These calculated values have been blurred a little, so none is exact

InGaZnO4 (space group P2/m), Li on Zn's site next to W on In's site, an ordered alloy; approximate HSE06 hybrid DFT; binding energy Eb (positive means attraction) for (Li_Zn-W_In)^{0} from Li_Zn^{-} + W_In^{+}: 0.28 eV